Sr₃Ca₆Zn₃In₁₂Ni₅ (space group R3̄m); ML-r2SCAN; resistivity times mean free path: 27.7 ×10⁻¹⁶ Ω m²
Co₅Sn₂Ge₂ (space group Cmce); ML-r2SCAN; resistivity times mean free path: 26.7 ×10⁻¹⁶ Ω m²
Mg16Ni21P3At4I28 (space group P-4m2); ML-r2SCAN; resistivity times mean free path: 131 ×10⁻¹⁶ Ω m²
HfB₂P₃ (space group Imm2); ML-r2SCAN; resistivity times mean free path: 22.8 ×10⁻¹⁶ Ω m²